| Compound | Space group | System | Theory | Remark | Result |
|---|---|---|---|---|---|
| TmZnB2IrRu | No. 174 | - | ML-r²SCAN | - | bulk modulus B 200 GPa |
| Mg2Au/AlGaN2(000-1) Schottky contact | - | - | ML-r²SCAN | - | interface energy 1.17 J/m2 |
| bilayer ZnAl2Se4 | - | - | ML-r²SCAN+rVV10 | this method failed a lab check | energy per unit area required to separate the layers 0.323 J/m2 |
| non-crystalline HfAlON (35.1 at.% Hf, 3.9 at.% Al, 31.1 at.% O and 29.9 at.% N) | - | - | ML-r²SCAN+rVV10 | a learned potential made the glass | E-modulus 168 GPa |
| TiSnO4 | F-43m | - | ML-r²SCAN | - | electron band mass 0.91 m_e |
| C2H2N6 | P21/c | - | ML-r²SCAN | without LO-TO splitting | highest-frequency Γ mode without LO–TO splitting 3401 cm^-1 |
| Ca2AmB6O12 | No. 148 | - | ML-r²SCAN | - | electron band mass 0.57 m_e |
| Ni2B(101)/Mo(110) interface | - | - | ML-r²SCAN+rVV10 | this method failed a lab check | reversible work per unit area to separate the interface into two free surfaces 4.96 J/m2 |
| ordered BeSiAs0.5P1.5 | No. 5 | point defect C_P, growth conditions giving the lowest defect formation energy | ML-r²SCAN with HSE06 band edges | further charges may be stable | defect formation energy E^f for a mid-gap Fermi level 1.52 eV |
| Cd4Te3S | Pmm2 | Ag on Cd's site | ML-r²SCAN+rVV10 with HSE06 band edges | further charges may be stable | (+/0) defect level above the top of the valence band 0.01 eV |
| non-crystalline Ge-Te-S-Ga (24 at.% Te, 20 at.% S and 19 at.% Ga, balance Ge) | - | - | ML-r²SCAN | a learned potential made the glass | total dielectric constant (electronic + ionic) 20.2 |
| TlPbInBr6 | No. 163 | - | ML-r²SCAN+rVV10 | - | hole effective mass m_h* 1.07 m_e |